Surrogate-model predictions

| Formula | Symmetry | System | Theory | Remark | Thermodynamic charge transition level (-2/-3) from the valence band [eV] |
|---|---|---|---|---|---|
| HfO2 | Pca21 | C occupying one O site as a nearest neighbour of the Cr_i defect | estimated HSE06 | shallow levels aren't counted | 5.62 |